Estimates, from a fitted model

Columns: ML-estimated formation enthalpy [eV/atom]; ML-estimated melting temperature T_m [K]
NaCAsO | -0.68 720
Ba2SO4 | -2.71 1555
PrTa2O6 | -3.38 2238
Li4MnW3O12 | -2.35 1230
LiCrO3 | -2.01 936
LiSrN | -0.60 1256
Al2FeS4 | -1.15 1482
YbMn2 | -0.10 1282
KH4BrO2 | -1.25 526
Zr3S4Se2 | -1.69 1569
Rb2ReBr6 | -1.23 874
Eu2Ti2Te7 | -1.13 1250
Y2Zn2O5 | -2.97 2042
YFe4Co | -0.11 1529
SmMn4ClO15 | -1.59 994
LaAlRu4 | -0.21 1783